Estimated by a model fitted to DFT

crystal; space group; system; method; remark; result
HZO; No. 7; scandium–oxygen complex (Sc_Hf–O_i), an ordered alloy; ML-predicted DFT-HSE06; shallow levels aren't counted; (1+/1-) CTL below the CBM 4.35 eV
monoclinic hafnium oxide; -; molybdenum–zirconium complex (Mo_Hf–Zr_Hf); ML-DFT-HSE06; shallow levels aren't counted; (1+/0) CTL below the CBM 2.46 eV
4H-silicon carbide; -; carbon–palladium complex (C_Si–Pd_C); ML-estimated DFT-HSE06; shallow levels aren't counted; (1-/2-) CTL below the CBM 0.14 eV
aluminum nitride; -; arsenic–nitrogen complex (As_N–N_i); estimated DFT-HSE06; shallow levels aren't counted; (0/1-) CTL below the CBM 2.6 eV